Values estimated by a neural network for possibly hypothetical materials:

With ML-DFT-r2SCAN, we obtain for Sr2YPt4Sn3 in P-4m2 a plasma energy ħω_p of 3.5 eV. With ML-r2SCAN+rVV10 with HSE06 band edges, we obtain for CaI2 (0001) on a La2SiO5 (100) substrate a ΔEv (film relative to the substrate) of -0.7 eV.